RhBF6 (#11)
functional: ML-DFT-r2SCAN
modulus of rigidity: 21.7 GPa

a-HfO2-Al2O3-ZnO-Lu2O3 (molar ratio 40:16.8:31:12.3)
functional: ML-DFT-r2SCAN
remark: a learned potential made the glass
static dielectric constant ε0: 14.4

β-Al1.5In0.25Ga0.25O3/β-Al1.25Ga0.75O3 on β-Al0.75Ga1.25O3(001)
functional: an ML model of a dielectric-dependent hybrid with spin–orbit coupling
remark: this method failed a lab check
Ec(β-Al1.25Ga0.75O3) - Ec(β-Al1.5In0.25Ga0.25O3): 0.28 eV

rhombohedral NiCl2(0001) on a cubic ZnSe(100) substrate
functional: ML-r2SCAN+rVV10
remark: this method failed a lab check
separation work: 0.26 J/m2

Tl2KGa3Al4S12 (P1)
functional: ML-DFT-HSE06
predicted band gap: 3.94 eV

strontium thorate (#62), Nb replacing Th
functional: ML-DD-RSH-CAM
remark: further charges may be stable
E(0/−1) - E_VBM: 5.61 eV

InLaSe2 (#160), at 300 K
functional: ML-r2SCAN+rVV10
isotope-pure lattice thermal conductivity (LTC): 0.93 W m⁻¹ K⁻¹

Ir3In8YCa3 (#63)
functional: ML-r2SCAN+rVV10
formation energy from the elements: -0.55 eV atom⁻¹